Within ML-r²SCAN shifted to the HSE06 gap+SOC, K₃NbPoSe₃ (R3m, No. 160) is found to have a direct absorption coefficient at 589 nm of 2 per μm.
Within ML-r²SCAN shifted to the HSE06 gap+SOC, Pa2In4I3Br9 (P-1) is found to have a direct absorption coefficient at 589 nm of 0 per μm.
ordered MgSi₇As₀.₂₅P₁.₇₅ (C2, No. 5) was studied in ML-r²SCAN+rVV10 shifted to the HSE06 gap, where its direct absorption coefficient at 589 nm equals 2 per μm.
K₂Rb₄Sr₃Li₃Sb₅ (P1̄, No. 2) was studied in ML-r²SCAN+rVV10 shifted to the HSE06 gap, where its direct absorption coefficient at 589 nm equals 5 per μm.